Li2MgNiO4 [P2/c, No. 13], antisite Ni on the Mg sublattice
functional: ML-r2SCAN with HSE06 band edges
remark: further charges may be stable
transition level above valence band (+1/0): 1.76 eV

Ti3O3N2 [Cm, No. 8], interstitial Li atom
functional: ML-DD-RSH-CAM
remark: further charges may be stable
transition level above valence band (+1/0): 3.20 eV